Properties predicted by machine learning for real and hypothetical materials (not simulated directly):

| Formula | Space group | Theory | Largest principal plasma frequency [eV] |
|---|---|---|---|
| Mn₂Ni₄Pt₂P | I4/mmm | ML-r²SCAN | 4.2 |
| HfPbBi | P4/nmm | ML-r2SCAN+rVV10 | 5.6 |